{"formula": "Sn-In-Si-Ga-O glass (cation ratio Sn:In:Si:Ga = 57:24:10:9)", "xc": "ML-r2SCAN", "remark": "a learned potential made the glass", "total dielectric constant (electronic + ionic)": 13.7}
{"formula": "Ge8Te", "sg": "I4/mmm", "xc": "ML-r2SCAN", "ΔHf [eV atom⁻¹]": 0.15}
{"formula": "R-3m Y2C(0001) on R3c BaB2O4(11-20)", "xc": "ML-r²SCAN+rVV10 with HSE06 band edges", "remark": "this method failed a lab check", "n-type barrier height [eV]": 0.76}
{"formula": "iron(III) niobate", "sg": "P21212", "xc": "ML-r²SCAN+U, with HSE06's ε∞", "static εr": 66}